Surrogate-model predictions

Task: estimate the surrogate r2SCAN+rVV10 result for I4/mcm Fe2B(001) on Pm-3m LuMg(100).
Answer: work of separation 4.3 J/m²

Q: What does surrogate r2SCAN+rVV10 give for cubic Cu(100) with a rhombohedral Ti2O3(0001) overlayer?
A: The work of separation is 2 J/m².

Q: What does surrogate r2SCAN+rVV10 give for I4/mmm NbPd3(112) on Pm-3m TiRu(111)?
A: The work of separation is 4.1 J/m².

Q: What does surrogate r2SCAN+rVV10 give for monoclinic SrAl4O7(110) with a hexagonal Ta4AlC3(0001) overlayer (remark: this method failed a lab check: work of separation)?
A: The work of separation is 1.9 J/m².

Q: What does surrogate r2SCAN+rVV10 give for Cr(110) in contact with Si-ended W5Si3(110) (remark: this method has passed no lab check, and failed one on pairs that react)?
A: The work of separation is 3.6 J/m².

Q: What does surrogate r2SCAN+rVV10 give for R-3c NdAlO3(11-20) on P21/m ZrSe3(001)?
A: The work of separation is 0.5 J/m².

Q: What does surrogate r2SCAN+rVV10 give for I4/mmm TiAl3(001) on P-3m1 BaMg2P2(10-11) (remark: this method failed a lab check: work of separation)?
A: The work of separation is 1.1 J/m².

Q: What does surrogate r2SCAN+rVV10 give for P4132 Nb3Al2C(100) on P6/mmm TiB2(10-12)?
A: The work of separation is 4 J/m².

Task: estimate the surrogate r2SCAN+rVV10 result for TiO2(101) [I41/amd] with a tetragonal CuAu(110) overlayer (remark: this method failed a lab check: work of separation).
Answer: work of separation 0.8 J/m²

Task: estimate the surrogate r2SCAN+rVV10 result for rhombohedral InF3(0001) with a cubic YH2(110) overlayer (remark: this method failed a lab check: work of separation).
Answer: work of separation 2.2 J/m²

Q: What does surrogate r2SCAN+rVV10 give for cubic SnTe(100) with a tetragonal PtS(101) overlayer?
A: The work of separation is 1 J/m².

Q: What does surrogate r2SCAN+rVV10 give for tetragonal MnAl(001) with a cubic TaN(100) overlayer?
A: The work of separation is 3.2 J/m².

Task: estimate the surrogate r2SCAN+rVV10 result for trigonal La2O2S(0001) with a cubic Au(111) overlayer (remark: this method failed a lab check: work of separation).
Answer: work of separation 0.8 J/m²

Task: estimate the surrogate r2SCAN+rVV10 result for P6/mmm AlB2(0001) on Pm-3m LaZn(100).
Answer: work of separation 3.3 J/m²

Q: What does surrogate r2SCAN+rVV10 give for rhombohedral Ti5Al2C3(0001) with a cubic GdSb(100) overlayer?
A: The work of separation is 2.9 J/m².

Q: What does surrogate r2SCAN+rVV10 give for rhombohedral KYS2(10-14) with a cubic Ir3Ge7(110) overlayer (remark: this method failed a lab check: work of separation)?
A: The work of separation is 0.8 J/m².

Q: What does surrogate r2SCAN+rVV10 give for P-3m1 Ge2Sb2Te5(0001) on P63/mmc GaSe(0001)?
A: The work of separation is 0.2 J/m².

Q: What does surrogate r2SCAN+rVV10 give for Pnma Cr3C(001) on Fm-3m CdO(100) (remark: this method failed a lab check: work of separation)?
A: The work of separation is 2.6 J/m².

Task: estimate the surrogate r2SCAN+rVV10 result for SiC(100) [F-43m] with a W(110) [Im-3m] overlayer (remark: this method failed a lab check: work of separation).
Answer: work of separation 6 J/m²

Q: What does surrogate r2SCAN+rVV10 give for rhombohedral RbIO3(11-20) with a trigonal SnS2(0001) overlayer?
A: The work of separation is 0.2 J/m².

Q: What does surrogate r2SCAN+rVV10 give for orthorhombic ZrPtGe(100) with a cubic Co(110) overlayer?
A: The work of separation is 4.4 J/m².

Task: estimate the surrogate r2SCAN+rVV10 result for cubic Pt(100) with a cubic LaH2(111) overlayer.
Answer: work of separation 4 J/m²

Q: What does surrogate r2SCAN+rVV10 give for Cu(001) on ReO3(110) (rhenium trioxide structure) (remark: this method has passed no lab check, and failed one on pairs that react)?
A: The work of separation is 1.1 J/m².

Q: What does surrogate r2SCAN+rVV10 give for hexagonal Nb4AlC3(0001) with a hexagonal Hf5Ge3(0001) overlayer?
A: The work of separation is 4.1 J/m².